Formula & Space group & Method & Remark & Result \\
\hline
intermetallic TiPdZn3 & Cm, No. 8 & ML-r2SCAN & - & modulus of rigidity (G) 48.1 GPa \\
melt-quenched amorphous 38.9HfO2–36.8ZrO2–8.1Al2O3–16.2TiO2 (mol%) & - & ML-r2SCAN & a learned potential made the glass & dielectric constant κ (static) 20.2 \\